compound, symmetry, system, method, remark, result
monoclinic Lu₄Al₂O₉, -, Lu-on-Al antisite defect, ML-r²SCAN with HSE06 band edges, further charges may be stable, transition level above valence band (+1/0) 0.98 eV
tetragonal LaZr₃Ba₄, "P4/mmm, No. 123", -, ML-r²SCAN, -, bulk modulus 20.0 GPa
orthorhombic SbS, "Cmc2₁, No. 36", -, "ML-r²SCAN, over all directions", -, mean electron mass 0.37 m_e
orthorhombic LaYNb₂S₂N₄, "Pmc2₁, No. 26", (010) face, ML-r²SCAN, -, surface energy 0.91 J/m2